Properties predicted by machine learning

We ran ML-HSE06 hybrid DFT on tetragonal La2IrO5 (No. 87) (remark: without LO-TO splitting) and found that its maximum zone-center phonon frequency (no LO-TO splitting) is 721 1/cm.

When cubic CaLa2O4 (No. 227) is calculated with ML-r2SCAN meta-GGA (remark: without LO-TO splitting), the maximum zone-center phonon frequency (no LO-TO splitting) is 510 1/cm.

When triclinic UV3FeP5O25 (No. 2) is calculated with ML-r²SCAN+U (remark: without LO-TO splitting), the maximum zone-center phonon frequency (no LO-TO splitting) is 1202 1/cm.

When tetragonal AuAlSnS4 (No. 84) is calculated with ML-r2SCAN meta-GGA (remark: without LO-TO splitting), the maximum zone-center phonon frequency (no LO-TO splitting) is 468 1/cm.

When monoclinic Rb2CdI4 (No. 11) is calculated with ML-r²SCAN+rVV10 (remark: without LO-TO splitting), the maximum zone-center phonon frequency (no LO-TO splitting) is 158 1/cm.

We ran ML-r²SCAN+rVV10 on NiS (P63mc) (remark: without LO-TO splitting) and found that its maximum zone-center phonon frequency (no LO-TO splitting) is 378 1/cm.

When Ac2Ni2O5 (P42/m) is calculated with ML-r²SCAN+U (remark: without LO-TO splitting), the maximum zone-center phonon frequency (no LO-TO splitting) is 596 1/cm.

When Zr2N2Se (P63/mmc) is calculated with ML-r2SCAN meta-GGA (remark: without LO-TO splitting), the maximum zone-center phonon frequency (no LO-TO splitting) is 629 1/cm.

We ran ML-r²SCAN+rVV10 on orthorhombic BaZnSiS4 (No. 40) (remark: without LO-TO splitting) and found that its maximum zone-center phonon frequency (no LO-TO splitting) is 545 1/cm.

When triclinic NaCa2CuSn2S7 (No. 2) is calculated with ML-r2SCAN meta-GGA (remark: without LO-TO splitting), the maximum zone-center phonon frequency (no LO-TO splitting) is 371 1/cm.

When Ba7CuNb16O48 (P1) is calculated with ML-r2SCAN meta-GGA (remark: without LO-TO splitting), the maximum zone-center phonon frequency (no LO-TO splitting) is 897 1/cm.

We ran ML-r²SCAN+rVV10 on tetragonal ZrReO4 (No. 109) (remark: without LO-TO splitting) and found that its maximum zone-center phonon frequency (no LO-TO splitting) is 796 1/cm.

When orthorhombic NaLiGdYTe8 (No. 36) is calculated with ML-r²SCAN+rVV10 (remark: without LO-TO splitting), the maximum zone-center phonon frequency (no LO-TO splitting) is 239 1/cm.

When monoclinic Na4As2S6 (No. 12) is calculated with ML-r2SCAN meta-GGA (remark: without LO-TO splitting), the maximum zone-center phonon frequency (no LO-TO splitting) is 423 1/cm.

We ran ML-r²SCAN+rVV10 on orthorhombic Ca3Al4O9 (No. 35) (remark: without LO-TO splitting) and found that its maximum zone-center phonon frequency (no LO-TO splitting) is 913 1/cm.

We ran ML-r²SCAN0 on cubic Mg2Zr3O8 (No. 212) (remark: without LO-TO splitting) and found that its maximum zone-center phonon frequency (no LO-TO splitting) is 727 1/cm.

We ran ML-r²SCAN+rVV10 on tetragonal K4Ru2OBr10 (No. 139) (remark: without LO-TO splitting) and found that its maximum zone-center phonon frequency (no LO-TO splitting) is 834 1/cm.

We ran ML-r²SCAN+U on MnCoCrO4 (P4122) (remark: without LO-TO splitting) and found that its maximum zone-center phonon frequency (no LO-TO splitting) is 665 1/cm.

When Ra2Rh2TeSeF2 (P4mm) is calculated with ML-r2SCAN meta-GGA (remark: without LO-TO splitting), the maximum zone-center phonon frequency (no LO-TO splitting) is 264 1/cm.

We ran ML-r²SCAN+U on triclinic Na3YMn3Co2Ge3O18 (No. 2) (remark: without LO-TO splitting) and found that its maximum zone-center phonon frequency (no LO-TO splitting) is 783 1/cm.

When hexagonal Mg16Se13S3 (No. 194) is calculated with ML-r2SCAN meta-GGA (remark: without LO-TO splitting), the maximum zone-center phonon frequency (no LO-TO splitting) is 378 1/cm.

We ran ML-r²SCANh on Cd2SnSiAs4 (I-4) (remark: without LO-TO splitting) and found that its maximum zone-center phonon frequency (no LO-TO splitting) is 383 1/cm.

We ran ML-r²SCAN+rVV10 on trigonal Bi4SbTe7 (No. 164) (remark: without LO-TO splitting) and found that its maximum zone-center phonon frequency (no LO-TO splitting) is 151 1/cm.

We ran ML-r2SCAN meta-GGA on tetragonal Ba4Sn3O10 (No. 139) (remark: without LO-TO splitting) and found that its maximum zone-center phonon frequency (no LO-TO splitting) is 685 1/cm.

We ran ML-r²SCAN+rVV10 on Mg3Zn6CdHg2Te12 (P1) (remark: without LO-TO splitting) and found that its maximum zone-center phonon frequency (no LO-TO splitting) is 264 1/cm.

When hexagonal SmZn3P3 (No. 194) is calculated with ML-HSE06 hybrid DFT (remark: without LO-TO splitting), the maximum zone-center phonon frequency (no LO-TO splitting) is 366 1/cm.

When hexagonal CaF2 (No. 194) is calculated with ML-r²SCAN+rVV10 (remark: without LO-TO splitting), the maximum zone-center phonon frequency (no LO-TO splitting) is 444 1/cm.

When monoclinic Sr2Sn(BO3)2 (No. 12) is calculated with ML-r²SCAN+U (remark: without LO-TO splitting), the maximum zone-center phonon frequency (no LO-TO splitting) is 1300 1/cm.

We ran ML-r2SCAN meta-GGA on triclinic AcLaSiB2O8 (No. 1) (remark: without LO-TO splitting) and found that its maximum zone-center phonon frequency (no LO-TO splitting) is 1179 1/cm.

We ran ML-r²SCAN+rVV10 on cubic KH (No. 221) (remark: without LO-TO splitting) and found that its maximum zone-center phonon frequency (no LO-TO splitting) is 389 1/cm.

We ran ML-r²SCAN+rVV10 on triclinic K2RbNa6Sb3 (No. 2) (remark: without LO-TO splitting) and found that its maximum zone-center phonon frequency (no LO-TO splitting) is 182 1/cm.

When tetragonal Li2MgTiS4 (No. 82) is calculated with ML-r2SCAN meta-GGA (remark: without LO-TO splitting), the maximum zone-center phonon frequency (no LO-TO splitting) is 430 1/cm.